Approximate values from a learned model for known or invented materials (not calculations).

1. C4H8PCuOSe (P21/c): ML-r2SCAN+rVV10 shifted to the HSE06 gap refractive index at long wavelengths 1.88
2. TaGe (P4/mmm): ML-r2SCAN cohesive energy with spin-orbit coupling 5.80 eV/atom